crystal, symmetry, system, theory, remark, ionisation energy [eV]
Na2Co2GeO6(20-1) surface, No. 12, from the bulk band edges, ML-r2SCAN meta-GGA, -, 5.1
RaPbSi2O6(001) surface, No. 63, from the bulk band edges, ML-r2SCAN meta-GGA, -, 4.8
V2Mo2O11(111) surface, No. 12, from the bulk band edges, ML-r²SCAN+rVV10, -, 8.2
β-calcium metaphosphate(001) surface, -, from the bulk band edges, ML-r2SCAN meta-GGA, -, 9.7
Ca3HgTe3Se(021) surface, No. 63, from the bulk band edges, ML-HSE06 hybrid DFT, -, 5.5
In2GeTe6(221) surface, No. 15, from the bulk band edges, ML-HSE06 hybrid DFT, -, 5.5
Sr(O2)2, P21/c, "(010) surface, from the bulk band edges", ML-r2SCAN meta-GGA, -, 5.5
Fe3Ag2F11(02-21) surface, No. 156, from the bulk band edges, ML-HSE06 hybrid DFT, -, 8.4
BaLaCuS3(011) surface, No. 63, from the bulk band edges, ML-HSE06 hybrid DFT, -, 6.0
CdGeO3, P-1, "(10-1) surface, from the bulk band edges", ML-r2SCAN meta-GGA, -, 7.4
Nb2WO5I6, C2, "(131) surface, from the bulk band edges", ML-HSE06 hybrid DFT, -, 6.2
La2Cu2S3, C2/m, "(310) surface, from the bulk band edges", ML-r2SCAN meta-GGA, -, 3.7
Na2Mg(SiO3)2, R-3, "(01-12) surface, from the bulk band edges", ML-r2SCAN meta-GGA, -, 6.1
In4Al4SbAs7(01-1) surface, No. 1, from the bulk band edges, ML-HSE06 hybrid DFT, -, 5.4
CoSb2O4, P42/m, "(112) surface, from the bulk band edges", ML-HSE06 hybrid DFT, -, 6.3
KGaPO4·H2O(010) surface, No. 31, from the bulk band edges, ML-r2SCAN meta-GGA, -, 5.3
Cd2ErI7(110) surface, No. 221, from the bulk band edges, ML-HSE06 hybrid DFT, 4f levels left out, 6.9
Sr6ScGa(NO3)6(11-20) surface, No. 148, from the bulk band edges, ML-r2SCAN meta-GGA, -, 4.4
LiPdInF6, P-31c, "(10-10) surface, from the bulk band edges", ML-r2SCAN meta-GGA, -, 7.5
CeSeF(102) surface, No. 129, from the bulk band edges, ML-HSE06 hybrid DFT, -, 5.1
ZnCoAlO4(001) surface, No. 91, from the bulk band edges, ML-r²SCAN+U, -, 6.2
C15H9Br2NO3(113) surface, No. 2, from the bulk band edges, ML-HSE06 hybrid DFT, -, 6.2
Ca4PNSe, Cmcm, "(010) surface, from the bulk band edges", ML-HSE06 hybrid DFT, -, 3.4
Ca3Er6BeCdS14, Pna21, "(010) surface, from the bulk band edges", ML-r²SCAN+rVV10, 4f levels left out, 6.3
Sr2HfO4(010) surface, No. 55, from the bulk band edges, ML-HSE06 hybrid DFT, -, 4.9
scandia(010) surface, No. 36, from the bulk band edges, ML-r2SCAN meta-GGA, -, 7.2
olivine-type Ca2SnS4(100) surface, -, from the bulk band edges, ML-r²SCAN+rVV10, -, 7.0
Ca2ZrO4(010) surface, No. 62, from the bulk band edges, ML-r2SCAN meta-GGA, -, 5.5
Li2SrTiSe4, I-42m, "(110) surface, from the bulk band edges", ML-HSE06 hybrid DFT, -, 5.6
BiTe2PO6(100) surface, No. 62, from the bulk band edges, ML-r2SCAN meta-GGA, -, 6.1
PbAgF6, C2/m, "(100) surface, from the bulk band edges", ML-r2SCAN meta-GGA, -, 8.8
Sr2ScGaTe5(010) surface, No. 36, from the bulk band edges, ML-r²SCAN+rVV10, -, 5.6